# Estimates from a network trained on simulations for materials that may not exist (not calculations)

ML-DFT-r2SCAN predicts that CaIn₂Zn₂ (I4/mmm) has an electron-phonon resistivity at 300 K of 11.9 μΩ·cm.

ML-r2SCAN with HSE06 band edges gives Ba-site K (K_Ba) in Ba₂ZnN₂ (I4/mmm) (remark: further charges may be stable) a (1+/0) level relative to the valence band maximum of 0.05 eV.

ML-r2SCAN+rVV10 predicts that ZrW₂O₇ (P2₁/c) has a shear modulus of 92 GPa.

ML-r2SCAN with HSE06 band edges predicts that a Cl monovacancy (V_Cl) in SrPb₂O₂Cl₂ (C2/m) (remark: further charges may be stable) has a (0/1−) level relative to the valence band maximum of 3.28 eV.

ML-r2SCAN+rVV10 gives the (213) face of AgFe₂InTe₄ (I-42m) a surface formation energy of 0.49 J/m².

ML-DFT-r2SCAN gives CdLu on amorphous ZrO2 (remark: a learned potential made the glass) an unrelaxed W_sep of 3.60 J/m².

ML-r2SCAN+rVV10 predicts that non-crystalline Ti₀.₇₂Te₀.₂₄W₀.₀₄O₂.₀₄ (remark: a learned potential made the glass) has a Young's modulus of 86 GPa.

ML-r2SCAN+U predicts that AlV2BiO8 (P-1) has an enthalpy of formation of -2.40 eV per atom.

ML-DD-RSH-CAM gives S-site Br (Br_S) in Sb₂AsS₂ (C2/m) (remark: further charges may be stable) a (1+/0) level relative to the valence band maximum of 0.59 eV.

ML-r2SCAN+rVV10 predicts that the (20-1) face of Ta₂CuSe₆ (C2/m) has a workfunction of 5.54 eV.

ML-r2SCAN+rVV10 gives non-crystalline Ga₀.₀₅Ge₀.₁Te₀.₈₅ (remark: a learned potential made the glass) a ΔE_form of 0.05 eV per atom.

ML-DFT-r2SCAN predicts that non-crystalline silicon tantalum oxynitride (Ta/(Si+Ta) = 0.4, N/(N+O) = 0.18) (remark: a learned potential made the glass) has an energy of formation per atom of -2.51 eV per atom.

ML-DFT-r2SCAN predicts that a-Co₀.₄₄Mo₀.₄₄Zr₀.₁₂ (remark: a learned potential made the glass; the modulus is about 15% above a fully relaxed glass's) has a Young's modulus of 143 GPa.

ML-r2SCAN+rVV10 with HSE06 band edges predicts that SnO monolayer on a Cu(111) electrode (remark: this method failed a lab check) has a barrier height Φ_Bn of 1.47 eV.

ML-r2SCAN+rVV10 predicts that the (010) face of Na₄Li₄SeO₇ (P-1) has an ionization potential of 3.85 eV.

ML-HSE06 on a learned potential's paths gives Y vacancy diffusion in Y₂Si₂O₇ (P-1) (ion charge: 3, path: the easiest) a migration energy of 2.60 eV.